Learned estimates of DFT results for known or invented materials (not first-principles results)

ML-r2SCAN run on Li₃MgAlGe₆(001) slab in No. 5, from the bulk band edges finished: ionization energy = 4.09 eV